# Machine-learning estimates (not simulated directly)

| compound | symmetry | case | theory | remark | ionisation energy [eV] |
|---|---|---|---|---|---|
| RbGd(CO3)2 | Pnn2 | (100) slab | ML-DFT-r2SCAN | - | 5.73 |
| Cu2GaBS4 | P-1 | (001) slab | ML-r²SCAN+rVV10 | - | 5.31 |
| BeY2Ta2O9 | R-3c | (01-12) surface | ML-DFT-r2SCAN | - | 6.89 |
| BaY2FeHPO2F2 | R3m | (11-20) slab | ML-DFT-r2SCAN | - | 3.09 |
| Th3Ni3As4 | I-43d | (110) surface | ML-DFT-r2SCAN | - | 4.24 |
| Fr2GeP2 | Ibam | (110) slab | ML-DFT-r2SCAN | - | 1.96 |
| NaLa4PrZr3O14 | P-1 | (010) surface | ML-DFT-r2SCAN | 4f levels left out | 5.34 |
| HfAgAsPHO8 | P-1 | (012) surface | ML-DFT-r2SCAN | - | 6.78 |
| Na2PdAuO2 | Fmmm | (100) slab | ML-DFT-r2SCAN | - | 3.31 |
| Gd4AlNCl8 | C2/m | (20-3) slab | ML-DFT-r2SCAN | - | 4.00 |
| ZnNb2F5 | Pbam | (100) slab | ML-DFT-r2SCAN | - | 4.72 |
| Sr9As2S6 | P-31m | (2-1-12) slab | ML-DFT-r2SCAN | - | 3.24 |
| CuNi2O3 | Ama2 | (120) surface | ML-r²SCAN+U | - | 4.92 |
| Rb2LiPO4 | Cmc21 | (010) slab | ML-r²SCAN+rVV10 | - | 3.97 |
| LuCu3O6 | C2/m | (001) slab | ML-r²SCAN+U+rVV10 | - | 7.21 |
| Cs2Li2HfS4 | P42/mcm | (101) slab | ML-DFT-r2SCAN | - | 4.69 |